{"formula": "H solute in hcp Co at 550 K", "xc": "ML-r²SCAN", "ΔG_seg (bulk → GB) [eV]": -0.18}
{"formula": "ruthenium containing dissolved carbon at 600 kelvin", "xc": "ML-r²SCAN", "ΔG_seg (bulk → GB) [eV]": -1.07}